These calculated values have been blurred a little, so none is exact

formula & symmetry & system & theory & remark & result \\
\hline
bixbyite In2O3 & Ia-3 & Zn on In's site next to interstitial F & approximate HSE06 & Zn_In–F_i(+1) can rearrange into a lower defect; Zn_In–F_i(0) can rearrange into a lower defect; the host may rearrange around Zn_In–F_i(0); Zn_In–F_i can rearrange into a lower defect & ε(+1/0) above the valence band maximum 0.79 eV \\
polar orthorhombic HfO2 & - & substitutional Zr on the Hf site as a nearest neighbour of Ti substituting for Hf & approximate HSE06 & - & energy of the +2/+1 transition above the valence band top 1.03 eV \\
α-quartz SiO2 & - & P_Si-Sn_Si pair & approximate HSE06 & - & binding energy of the neutral pair 1.74 eV \\
anatase TiO2 & I41/amd & Y at a site normally held by Ti and Mg substituting for Ti side by side & approximate HSE06 & the host may rearrange around Mg_Ti–Y_Ti(+1); a lower state of Mg_Ti–Y_Ti(+1) may be missing; the host may rearrange around Y_Ti(+1) & energy released by the reaction Mg_Ti(0) + Y_Ti(+1) → Mg_Ti–Y_Ti(+1) 1.18 eV \\
zinc-blende GaAs & - & one Ga atom in place of a host As atom with Mg on the Ga sublattice as its nearest neighbour & approximate HSE06 & - & E_B (neutral) 0.97 eV \\
zinc-blende SiGe & F-43m & Sn_Ge substitution paired with an O atom at an interstitial site, an ordered alloy & approximate HSE06 & Sn_Ge–O_i(0) can rearrange into a lower defect; Sn_Ge(0) can rearrange into a lower defect & binding energy of the neutral pair 0.02 eV \\
hafnon, HfSiO4 & - & B on the Si sublattice in the first coordination shell of substitutional N on the O site & approximate HSE06 & - & binding energy in the neutral charge state 1.48 eV \\
cubic BN & - & V_B vacancy beside an O atom occupying a N site & approximate HSE06 & v_B(-3) may not be converged & binding energy associated with O_N(+1) + v_B(-3) → O_N–v_B(-2) 4.15 eV \\
diamond cubic Si & - & Ge_Si-N_Si complex & approximate HSE06 & - & (+1/0) level measured from the valence band maximum 0.17 eV \\
Hf0.5Zr0.5O2 in hafnia's polar orthorhombic form, with Hf and Zr in alternate (001) planes & - & Mg on Hf's site next to interstitial H & approximate HSE06 & the host may rearrange around Mg_Hf–H_i(+2); a lower state of Mg_Hf–H_i(+2) may be missing; the host may rearrange around Mg_Hf–H_i(+1) & transition level above valence band (+2/+1) 0.65 eV \\
orthorhombic YF3 & - & interstitial Si atom [0] & approximate r2SCAN & - & migration energy (along [0 1 0]) 0.57 eV \\
α-GaN & - & Mn_Ga-Sn_Ga pair & approximate HSE06 & - & stabilization energy of the pair in Mn_Ga(0) + Sn_Ga(+1) → Mn_Ga–Sn_Ga(+1) 0.36 eV \\